Surrogate-model predictions

estimated r²SCAN+rVV10 gives Ni$_{5}$Ge$_{3}$ (110) [C2]/BaPdS$_{2}$ (110) [Cmcm] (remark: this method failed a lab check: work of separation) a work of separation per unit area of 1.36 J/m^2.
estimated r²SCAN+rVV10 predicts that MoN (11$\bar{2}$0) [P6$_{3}$mc]/AlN (11$\bar{2}$0) [P6$_{3}$mc] (remark: this method failed a lab check: work of separation) has a work of separation per unit area of 2.97 J/m^2.
estimated r²SCAN+rVV10 predicts that Fm-3m ZrC(100) on I4/mmm OsAl2(101) (remark: this method failed a lab check: work of separation) has a work of separation per unit area of 2.52 J/m^2.
estimated r²SCAN+rVV10 gives Ta(110) on MoB2(10−14) (rhombohedral MoB2 structure) (remark: this method has passed no lab check, and failed one on pairs that react) an interface separation energy of 5.45 J/m^2.
estimated r²SCAN+rVV10 gives SrTl (100) [Pm$\bar{3}$m]/CuAu$_{3}$ (111) [Pm$\bar{3}$m] a work of separation per unit area of 2.16 J/m^2.
estimated r²SCAN+rVV10 predicts that Ir (100) [Fm$\bar{3}$m]/Ru (0001) [P6$_{3}$/mmc] has a work of separation per unit area of 5.82 J/m^2.
estimated r²SCAN+rVV10 gives YSi (010) [Cmcm]/Pd$_{3}$S (111) [Cmcm] a work of separation per unit area of 3.54 J/m^2.
estimated r²SCAN+rVV10 gives P-3m1 MgBe2N2(0001) on Pbca HfO2(010) a work of separation per unit area of 1.48 J/m^2.
estimated r²SCAN+rVV10 gives TbMg (110) [Pm$\bar{3}$m]/CoAl (110) [Pm$\bar{3}$m] a work of separation per unit area of 2.72 J/m^2.
estimated r²SCAN+rVV10 predicts that Ti (0001) [P6$_{3}$/mmc]/Pr$_{2}$O$_{3}$ (0001) [P$\bar{3}$m1] (remark: this method failed a lab check: work of separation) has a work of separation per unit area of 2.37 J/m^2.
estimated r²SCAN+rVV10 predicts that the Rh (001)–AlN (11$\bar{2}$0) (wurtzite structure) interface (remark: this method failed its lab check) has an interface separation energy of 2.7 J/m^2.
estimated r²SCAN+rVV10 predicts that Pmmn Cu3Sn(100) on Im-3m Fe(110) has a work of separation per unit area of 3.5 J/m^2.
estimated r²SCAN+rVV10 predicts that Mo$_{2}$GaC (10$\bar{1}$0) [P6$_{3}$/mmc]/K$_{2}$Se (110) [Fm$\bar{3}$m] (remark: this method failed a lab check: work of separation) has a work of separation per unit area of 0.73 J/m^2.
estimated r²SCAN+rVV10 gives In (101) [I4/mmm]/BaNiF$_{6}$ (11$\bar{2}$0) [R$\bar{3}$m] (remark: this method failed a lab check: work of separation) a work of separation per unit area of 1.89 J/m^2.
estimated r²SCAN+rVV10 gives Pa (110) [I4/mmm]/V$_{2}$AlC (10$\bar{1}$0) [P6$_{3}$/mmc] a work of separation per unit area of 3.24 J/m^2.
estimated r²SCAN+rVV10 gives NbGe$_{2}$ (10$\bar{1}$1) [P6$_{2}$22]/TiC (100) [Fm$\bar{3}$m] a work of separation per unit area of 2.05 J/m^2.